Rough figures, taken from calculations and perturbed at random

approximate HSE06 gives a pair made of Hf-site Ga and Hf-site W (Ga<sub>Hf</sub>–W<sub>Hf</sub>) in HZO (HfZrO<sub>4</sub>) [Pc] (ordered mixed crystal) (remark: some electrons of Ga_Hf–W_Hf(-7) may be the host's own; Ga_Hf–W_Hf(-7) may not be converged; the host may rearrange around Ga_Hf–W_Hf(-7); some electrons of Ga_Hf(-3) may be the host's own; the host may rearrange around Ga_Hf(-3); some electrons of W_Hf(-6) may be the host's own; W_Hf(-6) may not be converged; the host may rearrange around W_Hf(-6); a level of Ga_Hf–W_Hf may be missing) a binding energy (positive if they attract) (Fermi level at the conduction band's bottom) of -0.56 eV.

approximate HSE06 gives a pair made of Ga-site Li and Ga-site Li (Li<sub>Ga</sub>–Li<sub>Ga</sub>) in beta-gallium oxide a binding energy (positive if they attract) (Fermi level at mid-gap) of -0.4 eV.

approximate HSE06 gives a pair made of Zr-site Si and a native O interstitial (Si<sub>Zr</sub>–O<sub>i</sub>) in monoclinic zirconia a binding energy (positive if they attract) (between neutral defects) of 0.29 eV.

approximate HSE06 predicts that Ca on Ga's site next to P on N's site in wurtzite GaN [P63mc] (remark: Ca_Ga–P_N can rearrange into a lower defect) has a binding energy (positive if they attract) (Fermi level at mid-gap) of -0.61 eV.

approximate HSE06 gives Hf on Al's site next to interstitial O in α-Al2O3 [R-3c] a binding energy (positive if they attract) (Hf_Al(+1) + O_i(-2) → Hf_Al–O_i(-1)) of 1.9 eV.

approximate HSE06 predicts that La on Hf's site next to Ta on Hf's site in HfO2 [Pca21] has a binding energy (positive if they attract) (La_Hf(-1) + Ta_Hf(-2) → La_Hf–Ta_Hf(-3)) of 0.98 eV.

approximate HSE06 gives a pair made of Te at a substitutional site and O at an interstitial site (Te<sub>Si</sub>–O<sub>i</sub>) in silicon (Si) a binding energy (positive if they attract) (Fermi level at mid-gap) of 0.17 eV.

approximate HSE06 gives a pair made of In-site Hf and an In vacancy (Hf<sub>In</sub>–V<sub>In</sub>) in IGZO (InGaZnO<sub>4</sub>) [P2/m] (ordered mixed crystal) (remark: the host may rearrange around Hf_In–v_In(+1); Hf_In–v_In can rearrange into a lower defect; the host may rearrange around v_In(0)) a binding energy (positive if they attract) (Fermi level at the valence band's top) of 0.43 eV.

approximate HSE06 predicts that a pair made of C-site N and Si-site P (N<sub>C</sub>–P<sub>Si</sub>) in 3C-silicon carbide [F-43m] has a binding energy (positive if they attract) (between neutral defects) of -0.93 eV.

approximate HSE06 predicts that S on N's site next to a vacancy of N in wurtzite AlN [P63mc] has a binding energy (positive if they attract) (S_N(+1) + v_N(-1) → S_N–v_N(0)) of 1.64 eV.

approximate HSE06 predicts that a pair made of Sc-site Mg and O-site N (Mg<sub>Sc</sub>–N<sub>O</sub>) in cubic scandium oxide has a binding energy (positive if they attract) (Mg_Sc(-1) + N_O(+4) → Mg_Sc–N_O(+3)) of 1.93 eV.

approximate HSE06 gives a pair made of Si-site P and Si-site P (P<sub>Si</sub>–P<sub>Si</sub>) in alpha-quartz silica [P3<sub>2</sub>21] (remark: the host may rearrange around P_Si–P_Si(0)) a binding energy (positive if they attract) (P_Si(-1) + P_Si(+1) → P_Si–P_Si(0)) of 2.64 eV.

approximate HSE06 gives a pair made of Ga-site Mg and As-site N (Mg<sub>Ga</sub>–N<sub>As</sub>) in gallium arsenide (GaAs) a binding energy (positive if they attract) (Mg_Ga(-1) + N_As(0) → Mg_Ga–N_As(-1)) of 0.61 eV.